Neither calculated nor measured, every value below is a machine-learned model's estimate of what the named method would find. Some random noise has been added.

We report the ML-r²SCAN separation energy per unit area (after relaxation, impurity kept on the side that minimizes the energy) for Pt (111) on IrO2 (110) with 12.5 atoms/nm² of phosphorus between them (remark: not checked against measurements) as 2.3 J/m2.
The table lists the ML-r²SCAN+rVV10 relaxed work of adhesion for the interface between NiAl (110) and N-terminated Ta2N (-12-11) containing magnesium at 2.9 atoms per nm² (remark: this method has passed no lab check, and failed one on pairs that react) as 2.31 J/m2.
The ML-HSE prediction for the binding energy (positive if they attract) (between neutral defects) of the germanium vacancy adjacent to vanadium at the germanium position in quartz-type GeO2 is 4.7 eV.
For a pair made of interstitial zirconium and a sulfur-on-oxygen substitution in cassiterite (SnO2), the pair binding energy (energy cost of separating the pair) for neutral defects expected from ML-HSE is 0.4 eV.
Density functional theory with ML-r²SCAN puts the best-site segregation energy (interface minus semiconductor interior) for an interstitial tungsten atom in the interfacial region of RhSi/SiGe (100) (remark: an idealized interface) at -2.3 eV.
With ML-HSE, the binding energy (positive if they attract) (between neutral defects) for Ru on Ce's site next to interstitial Cl in ceria (CeO2) (Fm-3m) is about 1.0 eV.
Checked the ML-r²SCAN dopant segregation energy for the tungsten interstitial at the junction of AuCu and Si (100) (remark: an idealized interface) and got about -1.3 eV.
According to ML-HSE, the complex binding energy (positive if bound) for neutral pair from neutral constituents for Sr on Ga's site next to interstitial Al in CuAu-I ordered InGaAs2 (P-4m2, an ordered alloy) equals 1.57 eV.
For the Sr/Ge (111) heterointerface hosting the oxygen interstitial (remark: an idealized interface), the dopant segregation energy expected from ML-r²SCAN is -3.0 eV.
System: the Pd (001)/MoO2 (100) junction incorporating nitrogen impurities at 8.5e14 cm⁻² (remark: not checked against measurements); functional: ML-r²SCAN; separation energy per unit area (after relaxation, impurity kept on the side that minimizes the energy): 0.0 J/m2.
For a nearest-neighbor In_Cd–Ga_Cd pair in CdTe, we find the ML-HSE binding energy of the complex for neutral defects (positive means attraction) to be about 0.2 eV.
For reference, the ML-r²SCAN+rVV10 work of separation after relaxation for Cu (001)/ZnO (10-10) with chlorine impurities at 7.0e14 cm⁻² between film and substrate (remark: this method failed a lab check: a work of adhesion's change between two substrates) is about 0.4 J/m2.
The ML-HSE functional places the binding energy (positive if they attract) (between neutral defects) for Bi_O–Y_Hf in HfO2 (#29) at 1.7 eV.
If you need the total binding energy (energy released on assembling the neutral cluster from isolated neutral defects) for a complex of one vacancy and two S and two B on adjoining lattice sites in Ge, ML-HSE gives 5.06 eV.
